Machine-learning estimates (not first-principles results).

## Sr3In2MoO9 (space group Immm)
ML-DFT-r2SCAN results
band strength A of the most intense IR absorption: 2176 km/mol